| crystal | symmetry | system | method | remark | result |
|---|---|---|---|---|---|
| Ga3O3(PO4) | R3m | Cl on O's site, in the growth that favours it most | ML-r2SCAN with HSE06 band edges | further charges may be stable | defect formation energy with E_F halfway between the VBM and CBM 0.88 eV |
| Ba3ScBi3 | Cmce, #64 | Zr incorporated on the Sc sublattice (Zr_Sc) | an ML model of the study of a defect (r2SCAN+rVV10, against HSE06's band edges, with one trapped carrier's self-interaction removed) | further charges may be stable | mid-gap defect formation energy in the most favourable chemical-potential limit 0.59 eV |
| Tl4MoO5 | I-4, #82 | - | ML-r2SCAN | - | predicted band-gap energy 2.51 eV |
| SrAg2Sn2 | I4/mmm, #139 | - | ML-PBEsol + spin-orbit coupling | - | bulk resistivity at room temperature 15.5 uOhm cm |
| ScSb | Fm-3m | - | ML-r2SCAN+rVV10 | - | predicted band-gap energy 0.00 eV |
| SbO2H5I6 | C2/c, #15 | - | ML-r2SCAN+rVV10 | - | effective mass (holes) 1.20 m0 |
| YMn8Sn7F35 | Cmc21 | - | ML-r2SCAN+U | - | effective mass (holes) 19.3 m0 |
| YFeAlSi2 | P3m1, #156 | - | ML-r2SCAN | - | predicted band-gap energy 0.00 eV |
| Mg8Fe3Ir3PdPt | P3m1 | - | ML-r2SCAN | - | bulk modulus K 110 GPa |
| NaAlSe2 | I-42d, #122 | W incorporated on the Al sublattice (W_Al) | ML-r2SCAN with HSE06 band edges | further charges may be stable | (-1/0) level relative to the valence band maximum 3.06 eV |
| interface between crystalline MoNb and a-SiO2 | - | - | ML-r2SCAN | a learned potential made the glass | unrelaxed W_sep 1.92 J m⁻² |
| 1L-BiOCl/CuZn(110) | - | - | ML-r2SCAN+rVV10 with HSE06 band edges | this method failed a lab check | Schottky barrier Φ_n -0.12 eV |
| KGaPo2 | I4/mcm, #140 | - | ML-r2SCAN+rVV10 | - | static k value 12.6 |
| BaGa2Bi3 | P4/mbm | - | ML-r2SCAN | - | predicted band-gap energy 0.00 eV |
| film of Zr2Cu on germanium(110) | - | - | ML-r2SCAN | - | interfacial energy per unit area (γ_int) -1.10 J m⁻² |
| WO3(100) surface | Pnma, #62 | - | ML-r2SCAN+D4 | - | E_vac − E_VBM 8.59 eV |